Machine-learning estimates for materials that may not exist (not calculations):

Formula & Method & Remark & Electron barrier from the first layer into the second [eV] \\
\hline
In0.1875Al0.625Ga0.1875N/GaN on GaN(10−10) & ML-HSE06+SOC & this method failed a lab check & -0.12 \\
AlGaAs (43.75% Al)/InP heterojunction, (110) orientation, at the in-plane lattice constant of InP & ML-HSE06+SOC & this method failed a lab check & -0.15 \\
ZnCdSe (18.75% Zn)/InAlAs (62.5% In) heterojunction, (110) orientation, at the in-plane lattice constant of InP & ML-HSE06+SOC & this method failed a lab check & 0.35 \\
Al0.875Ga0.125As0.875Sb0.125/In0.625Ga0.375As0.125P0.875 on InP(001) & ML-HSE06+SOC & this method failed a lab check & -0.36 \\